Estimates from a network trained on simulations for real and hypothetical materials (not calculations):

Y3Co8Ga (R3m) / ML-r2SCAN+rVV10 / plasma frequency 2.58 eV
tetragonal Zr5Te3 (#140) / ML-r2SCAN, from the Fermi surface / mean plasma frequency 2.32 eV
TiMoAl (P63/mmc) / ML-r²SCAN / plasma frequency 3.89 eV
rhombohedral V13Ni6In (#166) / ML-r²SCAN / plasma frequency 1.69 eV
orthorhombic Sc2NbGaCu (#62) / ML-r²SCAN / plasma frequency 2.73 eV
tetragonal NpAu2Si2 (#139) / ML-r²SCAN / plasma frequency 3.59 eV
rhombohedral BaSr2Sn6Bi2Sb4 (#166) / ML-r2SCAN+rVV10 / plasma frequency 1.31 eV
tetragonal Ag12Zn3In (#84) / ML-r²SCAN / plasma frequency 7.65 eV
LaRhSb (P63/mmc) / ML-r2SCAN+rVV10 / plasma frequency 3.96 eV
monoclinic Y2Mg3Ga2 (#12) / ML-r²SCAN / plasma frequency 3.71 eV
trigonal Sr8CaZn13Ga3 (#156) / ML-r²SCAN / plasma frequency 2.58 eV
tetragonal CaY4GaAg4 (#99) / ML-r²SCAN / plasma frequency 3.50 eV
monoclinic ZrPdSi3 (#10) / ML-r²SCAN / plasma frequency 3.18 eV
cubic ScPdPtSn (#216) / ML-r2SCAN, from the Fermi surface / mean plasma frequency 5.23 eV
Th3Pd3Ge4 (I-43d) / ML-r²SCAN / plasma frequency 1.76 eV
cubic Y4MgRh (#216) / ML-r²SCAN / plasma frequency 1.30 eV
hexagonal Cr2Cd3HgRh4O16 (#187) / ML-r²SCAN / plasma frequency 1.01 eV
trigonal ZrZnSb2 (#164) / ML-r²SCAN / plasma frequency 3.66 eV
trigonal HfCo3Ge2 (#164) / ML-r²SCAN / plasma frequency 2.87 eV
triclinic Er3TiCo2Pd2 (#2) / ML-r²SCAN / plasma frequency 2.31 eV
hexagonal TaGa2 (#194) / ML-r²SCAN / plasma frequency 3.71 eV
Sc3Nb2InB13 (Imm2) / ML-r²SCAN / plasma frequency 3.56 eV
AlCrAgAu (Pmma) / ML-r²SCAN / plasma frequency 4.22 eV
trigonal La6Nd2Mg2Rh3Au16 (#152) / ML-r²SCAN / plasma frequency 2.72 eV